ML estimates for possibly hypothetical materials

With ML-r2SCAN with HSE06 band edges, we obtain for a S atom occupying a P lattice site (SP) in gold(III) phosphate (C2/c, No. 15) (remark: further charges may be stable) an E(1-/0) - E_VBM of 3.1 eV.

Calculations on O vacancy in SrHf2O2N2 (R-3m) with ML-hybrid DFT (HSE06) (remark: further charges may be stable) yield an E(1-/0) - E_VBM of 3.1 eV.

With ML-DD-RSH-CAM, we obtain for Ir vacancy in K6SrIr2O10 (P-1) (remark: further charges may be stable) an E(1-/0) - E_VBM of 2.6 eV.

Calculations on a Co atom occupying a Hg lattice site (CoHg) in MgHgCd2Se4 (I-42m, No. 121) with ML-r2SCAN+rVV10 with HSE06 band edges (remark: further charges may be stable) yield an E(1-/0) - E_VBM of 2.0 eV.

With ML-r2SCAN+rVV10 with HSE06 band edges, we obtain for a vacancy on the O sublattice (VO) in BaSi2B2O8 (P-3, No. 147) (remark: further charges may be stable) an E(1-/0) - E_VBM of 6.9 eV.

Calculations on a Ge atom occupying an As lattice site (GeAs) in BeSiAsP (Cc, No. 9) with ML-hybrid DFT (HSE06) (remark: further charges may be stable) yield an E(1-/0) - E_VBM of 0.5 eV.

With ML-hybrid DFT (HSE06), we obtain for an Al atom occupying a Sn lattice site (AlSn) in strontium stannate (I4/mcm, No. 140) (remark: further charges may be stable) an E(1-/0) - E_VBM of 0.8 eV.

With ML-hybrid DFT (HSE06), we obtain for a S atom occupying a F lattice site (SF) in beta-barium hexafluorozirconate (remark: further charges may be stable) an E(1-/0) - E_VBM of 4.8 eV.

With ML-hybrid DFT (HSE06), we obtain for a vacancy on the Zr sublattice (VZr) in Cu2ZrSe2S (C2/m, No. 12) (remark: further charges may be stable) an E(1-/0) - E_VBM of 0.2 eV.

Calculations on Te on the Se site (TeSe) in ordered PbTe0.5Se0.5 (I41/amd, No. 141) with ML-r2SCAN with HSE06 band edges (remark: further charges may be stable) yield an E(1-/0) - E_VBM of 1.0 eV.

Calculations on a N atom occupying an O lattice site (NO) in PdSe2O5 (C2/c, No. 15) with ML-DD-RSH-CAM (remark: further charges may be stable) yield an E(1-/0) - E_VBM of 2.7 eV.

Calculations on an O atom occupying a P lattice site (OP) in potassium monophosphide (P21/c, No. 14) with ML-hybrid DFT (HSE06) (remark: further charges may be stable) yield an E(1-/0) - E_VBM of 1.0 eV.

Calculations on a vacancy on the O sublattice (VO) in NaB(CO3)2 (C2/c, No. 15) with ML-DD-RSH-CAM (remark: further charges may be stable) yield an E(1-/0) - E_VBM of 8.7 eV.

Calculations on a K atom occupying a Ba lattice site (KBa) in barium germanate (P212121, No. 19) with ML-DD-RSH-CAM (remark: further charges may be stable) yield an E(1-/0) - E_VBM of 2.5 eV.

Calculations on a N atom occupying a F lattice site (NF) in barium magnesium fluoride (Cmc21, No. 36) with ML-hybrid DFT (HSE06) (remark: further charges may be stable) yield an E(1-/0) - E_VBM of 4.5 eV.

Calculations on a vacancy on the Ga sublattice (VGa) in In2Ga2GeSe7 (P212121, No. 19) with ML-hybrid DFT (HSE06) (remark: further charges may be stable) yield an E(1-/0) - E_VBM of 0.6 eV.